Estimated by a model fitted to DFT

A complex of Ge replacing a Si atom and a La_Si substitution in beta-Si3N4 was studied in surrogate HSE06, where its binding energy (positive if they attract) (between neutral defects) equals 0.12 eV.
An interstitial vanadium atom neighboring rhenium incorporated on the gallium sublattice in zinc blende gallium phosphide was studied in surrogate HSE06, where its E_bind for Re_{Ga}× + vanadium_{i}× -> (Re_{Ga}–vanadium_{i})× (isolated defects minus complex) equals 1.1 eV.
Within estimated HSE06, the Ag_Zn-F_i complex in wurtzite ZnO is found to have a binding energy (positive if they attract) (Fermi level at the valence band's top) of 0.23 eV.
Within surrogate HSE06, the nearest-neighbour pair of Zn on the Al sublattice and the Zn-on-Al substitution in wurtzite AlN in P63mc is found to have a binding energy of the neutral pair of 0.17 eV.
A nearest-neighbor pair of an extra, interstitial O atom and a Li interstitial in monoclinic ZrO2 in P21/c was studied in estimated HSE06, where its energy lowering upon pairing, Li_i(+1) + O_i(0) → Li_i–O_i(+1) equals 0.2 eV.
B substituting for Hf and a single Ni interstitial side by side in zircon-type HfSiO4 was studied in ML-predicted HSE06, where its binding energy (positive if they attract) (Fermi level at mid-gap) equals 2.21 eV.
Within surrogate HSE06, the nearest-neighbour configuration of the Zn-on-Ga substitution and Cd substituting for Ga in wurtzite GaN is found to have an association energy for Cd_Ga(0) + Zn_Ga(0) → Cd_Ga–Zn_Ga(0) of 0.36 eV.
A nearest-neighbor pair of a Na_i interstitial and Zr at a Hf site in m-HfO2 was studied in ML-HSE06, where its association energy for Zr_Hf(0) + Na_i(-1) → Zr_Hf–Na_i(-1) equals 0.39 eV.
Within ML-HSE06, a nearest-neighbor pair of Ti replacing a Ga atom and a Ni atom occupying a Ga site in β-Ga2O3 is found to have an energy gain upon Ni_Ga(+1) + Ti_Ga(+1) → Ni_Ga–Ti_Ga(+2) of -0.36 eV.
Within surrogate HSE06, a complex of a Li_Mo substitution and a titanium atom occupying a molybdenum site in bulk 2H-MoS2 is found to have a stabilization energy of the pair in Li_Mo(0) + Ti_Mo(-1) → Li_Mo–Ti_Mo(-1) of 0.89 eV.
Within surrogate HSE06, a complex of a Be_Al substitution and Cl on the O site in α-Al2O3 is found to have an energy released by the reaction Be_Al(0) + Cl_O(+1) → Be_Al–Cl_O(+1) of 1.2 eV.
The C_i-Fe_i pair in quartz-type GeO2 was studied in surrogate HSE06, where its binding energy (positive if they attract) (C_i(-1) + Fe_i(0) → C_i–Fe_i(-1)) equals 2.03 eV.
Within surrogate HSE06, a Cl interstitial paired with interstitial Na in silicon is found to have a Fermi-level-dependent binding energy at mid-gap of -0.06 eV.
A Sn atom occupying a Si site next to a V_C vacancy in 4H-SiC in P63mc was studied in surrogate HSE06, where its energy gain upon Sn_Si(0) + v_C(-2) → Sn_Si–v_C(-2) equals 1.71 eV.
A complex of the Ge vacancy and In on the Ge sublattice at nearest-neighbour separation in SiGe, ordered as zinc blende (the real alloy is random) was studied in ML-predicted HSE06, where its binding energy at E_F = mid-gap equals 0.61 eV.
Within surrogate HSE06, substitutional Li on the Sn site in the first coordination shell of an interstitial Be atom in rutile SnO2 is found to have a binding energy for E_F pinned at the conduction band's bottom of 4.09 eV.